Machine-learning estimates, not calculations

formula	space group	system	functional	result
monoclinic HfO2	P2_1/c, No. 14	B(Hf)–Mn(Hf) center	surrogate DFT-HSE06	binding energy (positive if they attract) (B_Hf(+1) + Mn_Hf(+1) → B_Hf–Mn_Hf(+2)) 0.79 eV
rhombohedral LaAlO3	R-3c, No. 167	K(La)–Zn(La) center	ML-estimated DFT-HSE06	binding energy (positive if they attract) (K_La(-1) + Zn_La(0) → K_La–Zn_La(-1)) 0.91 eV
theta-Al2O3	C2/m	Cd on Al's site next to F on O's site	ML-estimated DFT-HSE06	binding energy (positive if they attract) (Cd_Al(-1) + F_O(+1) → Cd_Al–F_O(0)) 1.06 eV
diamond cubic Si	Fd-3m	Bi on Si's site next to interstitial Be	ML-estimated DFT-HSE06	binding energy (positive if they attract) (between neutral defects) 0.46 eV
α-quartz SiO2	P3_221, No. 154	Ba(Si)–Hf(Si) center	ML-predicted DFT-HSE06	binding energy (positive if they attract) (Ba_Si(-2) + Hf_Si(0) → Ba_Si–Hf_Si(-2)) 0.23 eV
diamond-cubic Ge	-	complex formed by Pd at a substitutional site and vanadium at an interstitial site	ML-DFT-HSE06	binding energy (positive if they attract) (between neutral defects) 1.58 eV
β-Ga2O3	C2/m	Cd on Ga's site next to interstitial Mn	ML-DFT-HSE06	binding energy (positive if they attract) (Cd_Ga(-1) + Mn_i(+2) → Cd_Ga–Mn_i(+1)) 1.08 eV
4H-SiC	P63mc	S on C's site next to interstitial vanadium (V, which isn't a vacancy)	ML-predicted DFT-HSE06	binding energy (positive if they attract) (S_C(+2) + vanadium_i(+2) → S_C–vanadium_i(+4)) -1.76 eV
monoclinic ZrO2	-	Mo(Zr)–Va(O) center	surrogate DFT-HSE06	binding energy (positive if they attract) (Mo_Zr(+2) + v_O(+2) → Mo_Zr–v_O(+4)) -0.57 eV
tungstenite (WS2)	P6_3/mmc, No. 194	Cl(S)–K(W) center	surrogate DFT-HSE06	binding energy (positive if they attract) (Cl_S(+1) + K_W(-2) → Cl_S–K_W(-1)) 1.92 eV
diamond (C)	-	Bi(C)–Sb(C) center	ML-estimated DFT-HSE06	binding energy (positive if they attract) (Fermi level at the valence band's top) -3.12 eV
α-SnO	-	Be(Sn)–Sr(Sn) center	surrogate DFT-HSE06	binding energy (positive if they attract) (between neutral defects) 0.45 eV